Surrogate-model predictions

* film of Hf2Si (211) [I4/mcm] on CuGaO2 (01-12) [R-3m]: ML-estimated r²SCAN+rVV10 (remark: this method failed a lab check: work of separation) ideal work of separation 2.13 J/m2
* Fm-3m Ni(111) on Pm-3m Mg3NF3(100): ML-estimated r²SCAN+rVV10 (remark: this method failed a lab check: work of separation) ideal work of separation 1.32 J/m2